A fitted model's guesses (not calculations):

compound & space group & theory & reflectivity for light of wavelength 633 nm [%] \\
\hline
Ca1 Ni2 Sb2 & P4/nmm, #129 & ML-DFT-r2SCAN & 46.3 \\
Al6 Mg1 Ru5 & Immm, #71 & ML-DFT-r2SCAN & 53.0 \\
Cu4 Mn1 Si1 Ta2 & Pm$\bar{3}$, #200 & ML-DFT-r2SCAN & 55.5 \\
Au2 Co8 Ga1 & C2/m, #12 & ML-DFT-r2SCAN & 64.4 \\
Ir1 Rh2 Zr3 & Cmmm, #65 & ML-DFT-r2SCAN & 54.3 \\
Ba3 Ir14 Pd15 Pt7 & P4mm, #99 & ML-DFT-r2SCAN & 69.2 \\
Al1 Mn1 O2 & Imm2, #44 & ML-DFT-r2SCAN & 23.6 \\
SrCaIr2Si2 & P4mm & ML-r2SCAN+rVV10 & 48.0 \\